Machine-learning estimates, not calculations

Calculations on the rock-salt NdS(100)/hexagonal LaGa2(10-11) interface with ML-estimated r²SCAN+rVV10 yield a W_sep of 1.19 J/m^2. With ML-estimated r²SCAN+rVV10, we obtain for the spinel ZnAl2S4(100)/orthorhombic CaBr2(100) interface a W_sep of 0.73 J/m^2. With ML-estimated r²SCAN+rVV10, we obtain for the hexagonal Ru(10-10)/hexagonal CdSe(10-10) interface (remark: this method failed a lab check: work of separation) a W_sep of 2.06 J/m^2. With ML-estimated r²SCAN+rVV10, we obtain for the tetragonal TiAl(110)/tetragonal MnAl(001) interface a W_sep of 4.26 J/m^2. Calculations on Ibam Ti6Ge5(010) on Fm-3m Au(111) with ML-estimated r²SCAN+rVV10 yield a W_sep of 2.79 J/m^2. With ML-estimated r²SCAN+rVV10, we obtain for Imm2 Cu2SnTe3(010) on I-42d CuGaSe2(101) (remark: this method failed a lab check: work of separation) a W_sep of 0.56 J/m^2. Calculations on the orthorhombic PtSi(011)/hexagonal PdTe(10-10) interface with ML-estimated r²SCAN+rVV10 yield a W_sep of 1.58 J/m^2. Calculations on the cubic LaPb3(110)/orthorhombic NiSi(001) interface with ML-estimated r²SCAN+rVV10 yield a W_sep of 2.19 J/m^2. Calculations on the Pb-terminated PbTiO3(100)–Hf(0001) interface with ML-estimated r²SCAN+rVV10 (remark: this method failed a lab check: a work of adhesion's change between two substrates) yield a W_sep of 1.82 J/m^2. With ML-estimated r²SCAN+rVV10, we obtain for the bcc W(100)/β-Ta2N(10-10) interface a W_sep of 4.78 J/m^2. With ML-estimated r²SCAN+rVV10, we obtain for the monoclinic MoO2(10-1)/trigonal Ta2C(01-11) interface a W_sep of 3.03 J/m^2. Calculations on the rhombohedral Pt3Te4(0001)/fluorite CaF2(111) interface with ML-estimated r²SCAN+rVV10 (remark: this method failed a lab check: work of separation) yield a W_sep of 0.33 J/m^2.